Estimates for ideal, clean interfaces

Task: estimate the surrogate r²SCAN+rVV10 result for MgTiO3(0001) [R-3] on top of RuTe2(111) [Pa-3].
Answer: interface separation energy 0.5 J/m2

Q: What does surrogate r²SCAN+rVV10 give for Ni3Ge(111) [Pm-3m] on top of SiTe2(0001) [P-3m1]?
A: The interface separation energy is 1.58 J/m2.

Q: What does surrogate r²SCAN+rVV10 give for VTc(111) [Pm-3m] on top of NiSi2(111) [Fm-3m]?
A: The interface separation energy is 4.33 J/m2.

Task: estimate the surrogate r²SCAN+rVV10 result for Ni3N(0001) [P6_322] on top of YbHg(111) [Pm-3m].
Answer: interface separation energy 2.91 J/m2

Q: What does surrogate r²SCAN+rVV10 give for Pt3Sn(111) bonded to N-terminated Ta2N(0001) (remark: this method has passed no lab check, and failed one on pairs that react)?
A: The work of interfacial separation per unit area is 2.32 J/m2.

Q: What does surrogate r²SCAN+rVV10 give for Cr(100) [Im-3m] on top of AgIn5Se8(001) [P-42m] (remark: this method failed a lab check: work of separation)?
A: The interface separation energy is 1.93 J/m2.

Task: estimate the surrogate r²SCAN+rVV10 result for PtSe2(0001) [P-3m1] on top of Y2SiO5(20-1) [C2/c] (remark: this method failed a lab check: work of separation).
Answer: interface separation energy 0.44 J/m2

Q: What does surrogate r²SCAN+rVV10 give for P42/mnm ZnF2(100) on Pnma NdScO3(100)?
A: The interface separation energy is 1.96 J/m2.

Task: estimate the surrogate r²SCAN+rVV10 result for TiAl(110) [P4/mmm] on top of YSi2(001) [I4_1/amd].
Answer: interface separation energy 3.65 J/m2

Q: What does surrogate r²SCAN+rVV10 give for CuAu3(111) [Pm-3m] on top of Ti3Al(0001) [P6_3/mmc]?
A: The interface separation energy is 4 J/m2.

Task: estimate the surrogate r²SCAN+rVV10 result for Ti(10-10) [P6_3/mmc] on top of FeNi(100) [P4/mmm].
Answer: interface separation energy 4.61 J/m2

Task: estimate the surrogate r²SCAN+rVV10 result for HoHg(110) [Pm-3m] on top of Nb3B4(101) [Immm].
Answer: interface separation energy 3.2 J/m2

Q: What does surrogate r²SCAN+rVV10 give for I4/mcm Mo5Ge3(101) on P63/mmc Re(0001)?
A: The interface separation energy is 4.74 J/m2.

Task: estimate the surrogate r²SCAN+rVV10 result for CaSe(100) [Fm-3m] on top of MoO3(100) [Pnma].
Answer: interface separation energy 0.4 J/m2

Q: What does surrogate r²SCAN+rVV10 give for P-3m1 Ni2In3(0001) on P6/mmm MgB2(10-10)?
A: The interface separation energy is 2.19 J/m2.

Task: estimate the surrogate r²SCAN+rVV10 result for Fm-3m Al(111) on R-3c CaCO3(0001) (remark: this method failed a lab check: work of separation).
Answer: interface separation energy 0.5 J/m2

Task: estimate the surrogate r²SCAN+rVV10 result for KHgF3(110) [Pm-3m] on top of SrTa2O6(100) [Pnma].
Answer: interface separation energy 1.02 J/m2

Task: estimate the surrogate r²SCAN+rVV10 result for FeAl3Si2(100) [Pbcn] on top of TiSb2(110) [I4/mcm].
Answer: interface separation energy 2.18 J/m2

Q: What does surrogate r²SCAN+rVV10 give for Os(0001) bonded to graphite-structured C(0001) (remark: this method failed its lab check)?
A: The work of interfacial separation per unit area is 0.59 J/m2.

Q: What does surrogate r²SCAN+rVV10 give for Li3TaO4(001) [C2/c] on top of SrF2(110) [Fm-3m]?
A: The interface separation energy is 0.96 J/m2.

Q: What does surrogate r²SCAN+rVV10 give for Pm-3m YPd3(100) on F-43m CdTe(100) (remark: this method failed a lab check: work of separation)?
A: The interface separation energy is 1.55 J/m2.

Q: What does surrogate r²SCAN+rVV10 give for TiO2(110) [P4_2/mnm] on top of YF3(010) [Pnma]?
A: The interface separation energy is 0.85 J/m2.

Q: What does surrogate r²SCAN+rVV10 give for ZnSiN2(010) [Pna2_1] on top of HfO2(001) [Pbca]?
A: The interface separation energy is 3.39 J/m2.

Q: What does surrogate r²SCAN+rVV10 give for F-43m AlAs(110) on Pnma Ca3SiO(100)?
A: The interface separation energy is 1.28 J/m2.